Task: estimate the ML-r²SCAN+rVV10 result for CdGaAlSe4 (I-4) (at 300 K).
Answer: lattice thermal conductivity without isotope scattering 5 W/mK

Q: What does ML-r²SCAN+rVV10 give for Br3CuMn (C2/m, No. 12)?
A: The effective mass of a hole (m*_h) is 4 m_0.

Q: What does an ML model of a dielectric-dependent hybrid with spin–orbit coupling give for the junction between PbSnO3 and CaSnO3, coherently strained to (001)-oriented BiAl0.25Sc0.75O3 (remark: this method failed a lab check)?
A: The band offset CBM(CaSnO3) − CBM(PbSnO3) is 0.5 eV.

Q: What does ML-r²SCAN+rVV10 with HSE06 band edges give for tetragonal V3B2 (100)/cubic BaS (100) (remark: this method failed a lab check)?
A: The electron barrier height is 0.2 eV.

Task: estimate the ML-r²SCAN+rVV10 result for Se6Th5 (131) (C2/m, No. 12).
Answer: surface energy σ 0.8 J/m^2

Q: What does ML-DFT-HSE06 give for the Cr_Mg defect in MgS3Zn2 (Imm2, No. 44) (remark: further charges may be stable)?
A: The transition level ε(0/−1) measured from the VBM is 2.9 eV.

Q: What does ML-r²SCAN+rVV10 give for the antifluorite-type Na2O (111)/Zn (0001) interface (remark: this method failed a lab check)?
A: The separation work is 0.6 J/m^2.

Task: estimate the ML-DFT-r2SCAN result for Al2LiO6V (P-1, No. 2).
Answer: effective mass of a hole (m*_h) 5 m_0

Task: estimate the ML-r²SCAN+rVV10 result for the dilute B_P defect in elemental phosphorus (Cmce, No. 64).
Answer: enthalpy of solution from the pure element 0.9 eV

Q: What does ML-DFT-HSE06 give for the V_Hf defect in Hf3O20Sn7 (Cmmm, No. 65) (remark: further charges may be stable)?
A: The transition level ε(0/−1) measured from the VBM is 1.7 eV.

Task: estimate the ML-r²SCAN+rVV10 result for Li2Mg5S8Si4 (0001) (P-3m1, No. 164).
Answer: ionization potential (IP) 3.2 eV

Q: What does ML-DFT-r2SCAN give for GdV (C2/m)?
A: The estimated bandgap is 0.0 eV.

Q: What does ML-r²SCAN, quasi-harmonic to first order give for Ni3O11Pd6 (P-3m1, No. 164)?
A: The α_V/3 at 300 K (r2SCAN) is 6 10⁻⁶/K.

Q: What does ML-r²SCAN+rVV10 give for Cl2HgKNO3 (P63/mmc, No. 194)?
A: The estimated bandgap is 3.5 eV.

Q: What does ML-DFT-r2SCAN give for the V_B⁰ defect in B4Ca2CoIr3 (P-4m2, No. 115) (B-rich growth conditions)?
A: The ΔE_f is 1.4 eV.

Task: estimate the ML-DFT-r2SCAN result for Ba2O8P2Pd (P-3c1, No. 165).
Answer: electron effective mass 8 m_0